Surrogate-model predictions

surrogate r²SCAN+rVV10 run on CsCl-type SmRh(111) on a fcc aluminum(111) substrate finished: work of separation = 3.45 J/m²
surrogate r²SCAN+rVV10 run on Fm-3m LaTe(100) on P63/mcm Hf5Si3(10-10) finished: work of separation = 2.03 J/m²
surrogate r²SCAN+rVV10 run on titanium disilicide (001) [Cmcm] on a monoclinic tantalum diarsenide (20-1) substrate finished: work of separation = 2.42 J/m²
surrogate r²SCAN+rVV10 run on Cmcm ScSi(010) on Fm-3m SrF2(111) (remark: this method failed a lab check: work of separation) finished: work of separation = 0.82 J/m²
surrogate r²SCAN+rVV10 run on ruthenium(0001)/sodium fluoride (110) interface (remark: this method failed a lab check: a work of adhesion's change between two substrates) finished: work of separation = 0.64 J/m²
surrogate r²SCAN+rVV10 run on monoclinic zirconium tritelluride (001) on a hexagonal Pt2Ge(10-10) substrate finished: work of separation = 1.05 J/m²
surrogate r²SCAN+rVV10 run on rhombohedral nickel carbide (01-12) on a hexagonal tantalum disilicide (10-11) substrate finished: work of separation = 4.39 J/m²
surrogate r²SCAN+rVV10 run on tetragonal titanium hydride (101) on a tetragonal diiron boride (101) substrate finished: work of separation = 3.39 J/m²
surrogate r²SCAN+rVV10 run on tetragonal zirconia(001) on a monoclinic zinc diarsenide (100) substrate finished: work of separation = 0.45 J/m²
surrogate r²SCAN+rVV10 run on rhombohedral SnSb2Te4(0001) on a hexagonal InGaO3(0001) substrate finished: work of separation = 0.24 J/m²
surrogate r²SCAN+rVV10 run on rhombohedral bismuth(0001) on an orthorhombic Na2PtO2(011) substrate (remark: this method failed a lab check: work of separation) finished: work of separation = 0.41 J/m²
surrogate r²SCAN+rVV10 run on cubic rubidium selenide (111) on a spinel magnesium orthogermanate (111) substrate finished: work of separation = 1.44 J/m²